Approximate values from a learned model (not first-principles results):

ML-r2SCAN+rVV10 run on Er5Cd3 (space group I4/mcm), (1 1 2) surface finished: work function Φ = 3.25 eV
ML-r2SCAN meta-GGA run on Cs3NbSe4 (space group P-43m), (110) surface finished: E_surf = 0.15 J/m²
ML-r2SCAN+rVV10 run on amorphous Te51Nb35N14 oxide (remark: a learned potential made the glass) finished: energy of formation = -1.80 eV atom⁻¹
ML-HSE06 hybrid DFT run on NaMn2AsO6 (space group R3) finished: ion-clamped dielectric constant = 4.87
ML-r2SCAN+rVV10 run on RbRa2Cl5 (space group Pmmn) finished: mh = 4.0 mₑ
ML-r2SCAN meta-GGA run on Sr4SnSi3N8 (space group P1), (1 -1 0) surface finished: E_surf = 1.26 J/m²
ML-r2SCAN meta-GGA run on AgErTe2 (space group R-3m) (remark: without LO-TO splitting) finished: highest phonon wavenumber at q = 0 (without LO–TO splitting) = 143 cm⁻¹
ML-r2SCAN meta-GGA run on SrMgSi2 (space group Pnma) finished: modulus of elasticity in shear = 41.1 GPa